an ML model of a dielectric-dependent hybrid with spin–orbit coupling predicts that the β-Al0.5In0.25Ga1.25O3/β-Al0.5Ga1.5O3 heterojunction grown on β-In0.5Ga1.5O3(−201) (remark: this method failed a lab check) has a hole barrier from the first layer into the second of 0.09 eV.

ML-hybrid DFT (HSE06) predicts that Y7IrF12 in P-4, no. 81 has a predicted band gap of 1.05 eV.

ML-DFT (r2SCAN) gives Sr4Zn14SnGe in C2/m, no. 12 a bulk modulus of 55 GPa.

ML-hybrid DFT (HSE06) gives AlBr3 in R3m a predicted band gap of 4.59 eV.

ML-DFT (r2SCAN) predicts that CaCoSi2(140) surface in Pbcm, no. 57 has a work function of 3.71 eV.

ML-DFT (r2SCAN) gives melt-quenched amorphous AlSiB (atomic ratio Al:Si:B = 64:7:29) (remark: a learned potential made the glass) a formation energy of 0.06 eV/atom.

ML-DFT (r2SCAN) predicts that amorphous SiO2/HfO2 with an oxide layer of 75% P and 25% Eu (remark: a learned potential made the glass; this method failed a lab check; the HfO2 is largely crystalline) has a threshold shift of -0.468 V.

ML-DFT (r2SCAN) predicts that BeAl2S4 in Fd-3m has a mean lattice thermal conductivity with one isotope of each element at 300 K by the Boltzmann equation in r2SCAN of 14.8 W/(m K).